Properties predicted by machine learning for materials that may not exist (not calculations)

formula & space group & system & theory & remark & result \\
\hline
Ag1 K1 Se4 & P212121, orthorhombic & - & ML-r2SCAN+rVV10 & - & electron band mass 0.84 mₑ \\
K4Sc3Si3O12Cl & P-43n & at 300 K & ML-DFT (r2SCAN) & - & lattice thermal conductivity κ_pure of isotopically pure material 1.59 W/mK \\
Ga71Si29 glass & - & - & ML-r2SCAN+rVV10 & a learned potential made the glass & density ρ 5.08 g/cm3 \\
pyrite-type PdSb2 (110) contact on trigonal GaPO4 (10-12) & - & - & ML-r2SCAN+rVV10 with HSE06 band edges & this method failed a lab check & Schottky barrier to the conduction band 2.72 eV \\
Br1 Na2 O15 V5 & P21, monoclinic & - & ML-r2SCAN+rVV10 & - & shear modulus of elasticity 18.6 GPa \\
amorphous Nb48La31Zr21 oxide & - & - & ML-r2SCAN+rVV10 & a learned potential made the glass & density ρ 5.37 g/cm3 \\
Ag1 Al2 Cu1 S4 & I-42m, tetragonal & Ag-site Sr (SrAg) & ML-r2SCAN with HSE06 band edges & further charges may be stable & ε(0/1+) − E_v 2.46 eV \\
In2 S3 Se1 Zn1 & P2/m, monoclinic & - & ML-r2SCAN+rVV10 & - & formation enthalpy -0.78 eV/atom \\
CuPtO2 & R-3m & - & ML-r2SCAN+U & - & mean linear CTE at 300 K 4.3 ppm/°C \\
B4 Mo3 Sc1 (0001) & P63/m, hexagonal & - & ML-DFT (r2SCAN) & - & work function Φ 3.60 eV \\
Al1 Ba1 Si1 Zn2 & Imm2, orthorhombic & single Si ↔ Zn site swap, charge: 0 & ML-DFT (r2SCAN) & - & formation energy of a pair of neighbouring anti-site defects 0.13 eV \\
tetragonal Hg2GeSe4 (001)/tetragonal Ba2ZrO4 (001), fit 2 & - & - & ML-r2SCAN+rVV10 with HSE06 band edges & - & valence-band edge of Hg2GeSe4 above that of Ba2ZrO4 0.78 eV \\
Ge1 Rh1 Sc1 & F-43m, cubic & - & ML-DFT (r2SCAN) & - & ρ(300 K) 44.9 micro-ohm cm \\
KCl (001) with a Ce (001) overlayer & - & - & ML-r2SCAN+rVV10 & this method failed a lab check & work of separation 0.35 J/m2 \\
Ge/Al0.5Ga0.5As0.5Sb0.5 on GaAs(001) & - & - & ML-HSE06 with spin–orbit coupling & this method failed a lab check & valence-band edge of Ge above that of Al0.5Ga0.5As0.5Sb0.5 0.23 eV \\
Ag3 O2 Y1 & P6/mmm, hexagonal & - & ML-DFT (r2SCAN) & - & K_0 105 GPa \\